Estimates, from a fitted model

Columns: ML-estimated highest phonon frequency [cm⁻¹]; ML-estimated T_m [K]; ML-estimated volume per atom [Å³ per atom]; ML-estimated formation energy [eV/atom]; ML-estimated linear thermal expansion coefficient [×10⁻⁶ K⁻¹]
hexagonal Nd<sub>3</sub>S(ClO<sub>2</sub>)<sub>3</sub> (P6<sub>3</sub>/m) 1000 1500 16.30 -3.00 17.5
Hg<sub>0.86</sub>Cd<sub>0.14</sub>Se 190 1000 28.1 -0.29 5.1
ordered Hg<sub>0.5</sub>Cd<sub>0.5</sub>P<sub>7</sub> 530 930 20.8 -0.08 9.2
triclinic Li<sub>2</sub>Sr(RuO<sub>4</sub>)<sub>2</sub> (P-1) 820 1100 12.37 -1.73 14.5
tetragonal K<sub>0.099</sub>MnAg<sub>0.011</sub>H<sub>0.15</sub>O<sub>2.05</sub> (I4/m) 990 1500 10.93 -1.89 9.5
EuVSe<sub>4</sub> 320 1200 24.7 -1.17 14.2
Sr11C2N10 1700 1400 19.53 -0.81 14.9
YbRh2Ge2 290 1700 17.16 -0.87 11.5
DyS<sub>12</sub> 560 540 25.7 -0.41 21.8
PbSeS3 450 740 24.5 -0.22 17.4
PdSe<sub>2</sub>Cl 300 690 23.1 -0.34 14.8
LuH<sub>1.764</sub>Cl<sub>0.196</sub>N<sub>0.02</sub> 1400 1400 11.93 -0.83 15.6
ZrNO 820 2200 11.50 -2.56 7.0
GdCoO<sub>3</sub> 670 2000 10.54 -2.59 10.0
Tm2Er2O7 660 2500 13.60 -3.82 9.1
V<sub>0.1</sub>Cl<sub>0.9</sub> 560 280 26.9 -0.80 33.2
CoO<sub>7</sub>SbY<sub>2</sub> 740 1900 11.95 -2.70 9.1
CaYb<sub>2</sub>NiO<sub>5</sub> 680 2200 11.92 -3.04 10.3
W4N3 620 2500 10.97 -0.27 6.1
Bi2Se2O9 (P-1) 900 920 14.12 -1.02 12.8
NaAuN2 1300 810 15.46 0.16 26.9
trigonal Mn<sub>2</sub>Fe<sub>2</sub>Te<sub>5</sub> (P-3m1) 220 1100 23.2 -0.32 17.5
Te<sub>0.8</sub>S<sub>0.2</sub> 250 640 31.2 0.00 25.6
La<sub>2</sub>VSbO<sub>8</sub> 860 1800 14.32 -2.95 6.5
TmO 350 2800 13.49 -3.13 11.9
In<sub>2</sub>CoSe<sub>4</sub> 250 1200 25.9 -0.56 10.3
CuAuS 350 1100 18.17 -0.15 7.5
SrNb<sub>4</sub>Se<sub>8</sub> 290 1800 22.3 -1.18 11.9
NdCuC<sub>2</sub> 1200 1700 14.22 -0.24 9.8
LiIrO4·3H2O 2600 530 9.04 -1.03 23.1
SmAuGe 190 1600 21.2 -0.83 13.8
LiTi(SiO<sub>3</sub>)<sub>2</sub> 1100 1700 10.56 -3.08 7.8